Machine-learning estimates for materials that may not exist:

* tin sesquioxide (space group R-3, No. 148), N_O, in the growth that favours it most: ML-r2SCAN+rVV10 with HSE06 band edges (remark: further charges may be stable) energy of defect formation with the Fermi level at the gap centre 1.45 eV
* Cu2BeSiS4 (space group I-42m, No. 121), Al_Si, in the growth that favours it most: ML-r2SCAN with HSE06 band edges (remark: further charges may be stable) energy of defect formation with the Fermi level at the gap centre -0.19 eV
* Al2Ge2O7 (space group C2/c), Cu on Ge's site, in the growth that favours it most: ML-r2SCAN with HSE06 band edges (remark: further charges may be stable) energy of defect formation with the Fermi level at the gap centre 2.72 eV
* ZnGa2Ge2O8 (space group P2_1/c, No. 14), Li_Zn, in the growth that favours it most: ML-r2SCAN with HSE06 band edges (remark: further charges may be stable) energy of defect formation with the Fermi level at the gap centre 1.31 eV
* K2GdScS4 (space group P2/m), interstitial H: an ML model of the study of a defect (r2SCAN, against HSE06's band edges) (remark: further charges may be stable) formation energy of the defect with the Fermi level at mid-gap, under growth conditions that favour it 1.52 eV
* tin selenide (space group Pca2_1, No. 29), V_Sn, in the growth that favours it most: ML-r2SCAN+rVV10 with HSE06 band edges (remark: further charges may be stable) energy of defect formation with the Fermi level at the gap centre 0.53 eV
* LiSrCl3 (space group Cmcm, No. 63), S_Cl, in the growth that favours it most: ML-r2SCAN with HSE06 band edges (remark: further charges may be stable) energy of defect formation with the Fermi level at the gap centre 0.96 eV
* SrPaUS6 (space group P-31c, No. 163), Cu_U: an ML model of the study of a defect (r2SCAN+rVV10, against HSE06's band edges, with one trapped carrier's self-interaction removed) (remark: further charges may be stable) formation energy of the defect with the Fermi level at mid-gap, under growth conditions that favour it 2.19 eV
* In2O3 (space group R-3c), Bi on O's site, in the growth that favours it most: ML-r2SCAN with HSE06 band edges (remark: further charges may be stable) energy of defect formation with the Fermi level at the gap centre 2.16 eV
* Pb2SbI (space group R-3m), interstitial Ni: an ML model of the study of a defect (r2SCAN+rVV10, against HSE06's band edges) (remark: further charges may be stable) formation energy of the defect with the Fermi level at mid-gap, under growth conditions that favour it 1.39 eV
* ZnIn4P4S (space group R3m, No. 160), Al_P: an ML model of the study of a defect (r2SCAN+rVV10, against HSE06's band edges) (remark: further charges may be stable) formation energy of the defect with the Fermi level at mid-gap, under growth conditions that favour it 2.31 eV
* Ag4CdGe2S7 (space group Cc), interstitial H: an ML model of the study of a defect (r2SCAN, against HSE06's band edges) (remark: further charges may be stable) formation energy of the defect with the Fermi level at mid-gap, under growth conditions that favour it 0.99 eV